A fitted model's guesses for real and hypothetical materials (not calculations):

Crystal  Symmetry  Functional  Predicted band gap [eV]
Na$_{2}$KInBr$_{6}$  No. 14  ML-HSE06  4.0
CaB$_{2}$TeO$_{6}$  No. 139  ML-HSE06  4.0